Provenance: each value below was estimated by a machine-learned model emulating the named method, and none was calculated or measured. Some random noise has been added.

The short answer is that the ML-estimated hybrid DFT (HSE06) binding energy (positive if they attract) (between neutral defects) for Al at the Sn position neighboring an interstitial Cu atom in α-tin monoxide (P4/nmm) is about 0.4 eV.
The binding energy of the complex (neutral pair from neutral constituents, positive = bound) for a W–B defect pair (W_i–B_Ga) in indium gallium zinc oxide (InGaZnO4) (P2/m, no. 10, an ordered alloy), according to ML-estimated hybrid DFT (HSE06), is 2.2 eV.
The ML-estimated hybrid DFT (HSE06) value of the Eb for neutral defects (energy cost of separating the pair) for the Cu interstitial next to the Hf interstitial in hexagonal La2O3 is about 0.2 eV.
Within the ML-estimated hybrid DFT (HSE06) approximation, the binding energy (energy cost of separating the pair) for neutral defects for a complex of the manganese interstitial and the vanadium interstitial in β-Si₃N₄ takes the value 2.26 eV.
The entry for a Bi-for-O substitution next to a N-for-O substitution (Bi(O)–N(O)) in cuprite red copper oxide records the ML-estimated hybrid DFT (HSE06) binding energy Eb (neutral defects, > 0 is attractive) as 0.2 eV.
We consider the complex formed by sulfur at the phosphorus position and tellurium at the phosphorus position in zinc-blende indium phosphide (F-43m, no. 216), for which the ML-estimated hybrid DFT (HSE06) binding energy (positive if they attract) (between neutral defects) is about 0.5 eV.
For the complex binding energy (neutral pair from neutral constituents, energy cost of separating the pair) for Mn on Ca's site next to interstitial Ta in CaF2 (Fm-3m), the ML-estimated hybrid DFT (HSE06) value is 4.9 eV.
The binding energy E_b for neutral defects (energy cost of separating the pair) obtained with ML-estimated hybrid DFT (HSE06) for a complex of F substituting for S and As substituting for W (F(S)–As(W)) in tungstenite (WS₂) (P6₃/mmc, No. 194) is 1.91 eV.
The ML-estimated hybrid DFT (HSE06) prediction for the neutral binding energy (referenced to the two isolated neutral defects, positive if pairing is favoured) of a pair of adjacent defects in 1L WSe2 comprising a single ruthenium adatom and substitutional strontium on the W site is 2.1 eV.
What does ML-estimated hybrid DFT (HSE06) give for the association energy (neutral pair from neutral constituents, energy cost of separating the pair) of Cl on O's site next to interstitial Cu in monoclinic ZrO2 (P21/c)? about 0.1 eV.
As for the Vac_Se–S_i pair in 2H-WSe2, the pairing energy (energy released on pairing) for neutral defects with ML-estimated hybrid DFT (HSE06) comes out at 4.5 eV.
If you need the E$_{b}$ (neutral pair from neutral constituents, > 0 is attractive) for the $\mathrm{Cr_{i}}$–$\mathrm{Co_{i}}$ center in α-quartz germanium dioxide (P3$_{1}$21, #152), ML-estimated hybrid DFT (HSE06) gives 1.7 eV.
As for In on the La site neighboring Br on the O site in hexagonal lanthana, the pairing energy for neutral pair from neutral constituents (positive if bound) with ML-estimated hybrid DFT (HSE06) comes out at 1.1 eV.
The ML-estimated hybrid DFT (HSE06) result for the pair binding energy (positive if bound) for neutral pair from neutral constituents of the Na–Cu complex (Na$_\text{Si}$–Cu$_\text{i}$) in alpha-quartz SiO$_2$ is 8.72 eV.
According to ML-estimated hybrid DFT (HSE06), the pair binding energy (positive if bound) for neutral pair from neutral constituents for the (N_Te–Fe_i) defect complex in cubic ZnTe equals about 2.7 eV.
Question: For As on Si's site next to Se on N's site in beta-Si3N4 (P63/m), what is the E_bind (energy cost of separating the pair) for neutral pair from neutral constituents in ML-estimated hybrid DFT (HSE06)? Answer: 2.1 eV.
In the ML-estimated hybrid DFT (HSE06) description of a gold–scandium defect pair (Au_B–Sc_B) in boron nitride (F4̄3m), the binding energy (positive if they attract) (between neutral defects) is 0.3 eV.
With exchange and correlation described by ML-estimated hybrid DFT (HSE06), the association energy (positive if bound) for neutral pair from neutral constituents for the complex formed by an interstitial niobium atom and an interstitial tantalum atom (Nb_i–Ta_i) in zincblende cadmium telluride (F-43m, #216) is about 2.8 eV.
